At the ML-r2SCAN+rVV10 with HSE06 band edges level, Pd on Mg's site in MgCdHg2Te4 [I-42m] (in the growth that favours it most) (remark: further charges may be stable) shows a midgap formation energy of 1.1 eV. According to ML-r²SCAN, Ga3Nb on amorphous Al2O3 (remark: a learned potential made the glass) has an unrelaxed work of separation of 0.7 J/m^2.